| Crystal | Symmetry | Theory | Im ε_inter at ħω = 5 eV |
|---|---|---|---|
| Ni2CrGe2 | P4/mbm | ML-r2SCAN | 11.8 |